A fitted model's guesses for materials that may not exist (not first-principles results)

1. Rb3Mg2CdF9 (P-3m1): ML-r2SCAN valence-band hole effective mass 5.9 m0
2. orthorhombic ThSr<sub>3</sub>F<sub>10</sub> (Cmcm): ML-r2SCAN valence-band hole effective mass 8.1 m0
3. WMoS8 (P-1): ML-r2SCAN valence-band hole effective mass 3.12 m0
4. monoclinic TaRbO<sub>4</sub> (P2<sub>1</sub>/c): ML-r2SCAN valence-band hole effective mass 8.2 m0
5. cubic K<sub>3</sub>RbPO<sub>3</sub>N (P2<sub>1</sub>3): ML-r2SCAN valence-band hole effective mass 16.6 m0
6. tetragonal HfLi<sub>4</sub>Te<sub>4</sub> (I-42m): ML-r²SCAN+rVV10 valence-band hole effective mass 1.21 m0
7. monoclinic KH<sub>2</sub>VO<sub>4</sub> (C2/c): ML-r2SCAN valence-band hole effective mass 12.0 m0
8. Tl2AgAsCl6 (I4/m): ML-r²SCAN+rVV10 valence-band hole effective mass 0.62 m0
9. Sr6Zn4Cd2TeIr3O24 (P-1): ML-r2SCAN valence-band hole effective mass 5.6 m0
10. NaLaTe2 (R-3m): ML-r²SCAN+rVV10 valence-band hole effective mass 0.91 m0
11. triclinic MnNa<sub>2</sub>RbCl<sub>6</sub> (P1): ML-r²SCAN+U+rVV10 valence-band hole effective mass 10.1 m0
12. triclinic Hf<sub>7</sub>CaO<sub>15</sub> (P-1): ML-r2SCAN valence-band hole effective mass 3.7 m0